# Values estimated by a neural network for materials that may not exist (not first-principles results)

crystal; symmetry; method; atomisation energy per atom including spin-orbit effects [eV atom⁻¹]
MgAu2I8; C2/m; ML-r²SCAN+rVV10; 2.08
Nb2In; P42/mnm; ML-r²SCAN; 5.08
Ta2Be3MoPt6; I4mm; ML-r²SCAN; 5.97
TlBSe2; C2/c; ML-r²SCAN+rVV10; 3.64
Ca3La3Cu2; I-42d; ML-r²SCAN; 3.22
Ti2PdC; Cmcm; ML-r²SCAN; 6.04
FeIr4Pd; P4/mmm; ML-r²SCAN; 5.72
Sr2RhAl; P21/m; ML-r²SCAN; 3.48
SrCaNiSb2; P-3m1; ML-r²SCAN+rVV10; 3.74
ScMnMo2PdRh2; C2/m; ML-r²SCAN; 5.04
NaLaMgWO6; P21; ML-r²SCAN; 6.07
CaYAgSe3; Cmcm; ML-r²SCAN; 4.40
CaLa2Sb2Au9; Immm; ML-r²SCAN; 3.99
CsNiPaTe3; P21/m; ML-r²SCAN+rVV10; 4.03
Hf4Pd3Pt; Pm; ML-r²SCAN; 6.02
WPdSi; Cmcm; ML-r²SCAN; 5.67